ML-r2SCAN+U gives Ba14 V9 (No. 12) a modulus of rigidity (G) of 7.1 GPa.
ML-DFT-r2SCAN gives NiSc24Se24S23 (P1) a B0 of 57 GPa.
ML-DFT-HSE06 predicts that the point defect v_{Cd} in Cd1 In1 Li1 Te4 Zn1 (No. 82) (remark: further charges may be stable) has a donor level (0/+) above Ev of 0.23 eV.
an ML model of the study of a defect (r2SCAN+rVV10, against HSE06's band edges, with one trapped carrier's self-interaction removed) predicts that the point defect Li_{Cd} in Cd1 In1 P1 S1 (No. 160) (remark: further charges may be stable) has a ΔHf of the defect at EF = E_VBM + Eg/2 in its most favorable growth limit of 0.71 eV.
ML-DFT-HSE06 gives a Bi1 Cl3(021) slab (No. 63) (from the bulk band edges) an ionization potential of 8.33 eV.
ML-DFT-r2SCAN gives a Tm contact on ZnO(10-10) an interfacial energy of -7.10 J m⁻².
ML-r2SCAN+rVV10 with HSE06 band edges predicts that BaHBr(001) covered by BaZrN2(001) has a hole barrier from BaZrN2 into BaHBr of 3.41 eV.
ML-DFT-HSE06 predicts that amorphous 53.2SrO-31.2SiO2-15.6Y2O3 (mol%) (remark: a learned potential made the glass) has a predicted gap with tail states of 4.91 eV.
ML-DFT-r2SCAN predicts that an O9 P2 Sb2 Tl2(100) slab (No. 2) (from the bulk band edges) has an ionization potential of 5.91 eV.
ML-DFT-r2SCAN predicts that Ag1 Au1 Ca3 (No. 11) has a formation energy of -0.46 eV per atom.
ML-HSE06 on a learned potential's paths predicts that strontium interstitial migration in O6 Sr2 Ti1 Zr1 (No. 225) (ion charge: 2, path: the easiest) has an E_mig of 0.90 eV.
ML-DFT-r2SCAN gives a Bi1 In1 Si6(321) slab (No. 200) a work function of 4.39 eV.
ML-DFT-r2SCAN predicts that an Ir6 Ru1 W5(001) slab (No. 71) has a r²SCAN adsorption energy of H of -0.78 eV.
ML-DFT-HSE06 predicts that La2O3 (P21/c) has a formation energy of -3.50 eV per atom.
ML-DFT-HSE06 predicts that Ba2 F10 Sb3 (No. 215) has a predicted band-gap energy of 0.00 eV.
ML-r2SCAN+rVV10 gives the (11-1) surface of CaZn11Ga (C2/m) a surface energy per unit area of 1.09 J m⁻².